At the ML-DFT (r2SCAN) level, monoclinic Fe3Ca3Si (#12) shows an interband ε2 averaged over 800–2500 nm of 26.5.

At the ML-DFT (r2SCAN) level, tetragonal PrNRh2 (#123) shows an interband ε2 averaged over 800–2500 nm of 26.7.

According to ML-DFT (r2SCAN), orthorhombic GaRh5Cu2 (#55) has an interband ε2 averaged over 800–2500 nm of 79.4.

At the ML-DFT (r2SCAN) level, orthorhombic BiFe2Mg (#42) shows an interband ε2 averaged over 800–2500 nm of 33.4.

At the ML-DFT (r2SCAN) level, YVSi3 (P63/mmc) shows an interband ε2 averaged over 800–2500 nm of 21.1.

According to ML-DFT (r2SCAN), hexagonal Al3Ni2Ba5Ge (#187) has an interband ε2 averaged over 800–2500 nm of 23.1.

According to ML-DFT (r2SCAN), monoclinic Rh3NiFe20V24 (#15) has an interband ε2 averaged over 800–2500 nm of 48.8.

At the ML-DFT (r2SCAN) level, monoclinic SnGaMg5 (#12) shows an interband ε2 averaged over 800–2500 nm of 37.8.

At the ML-DFT (r2SCAN) level, Zr3Ni2PtZn3 (P-62m) shows an interband ε2 averaged over 800–2500 nm of 33.0.

At the ML-DFT (r2SCAN) level, tetragonal Pd9Ta2Mg (#123) shows an interband ε2 averaged over 800–2500 nm of 27.6.

According to ML-DFT (r2SCAN), Sr2Zr2TiGa3Cu4 (P3m1) has an interband ε2 averaged over 800–2500 nm of 25.9.

At the ML-DFT (r2SCAN) level, hexagonal Mg2ScSi6 (#191) shows an interband ε2 averaged over 800–2500 nm of 46.6.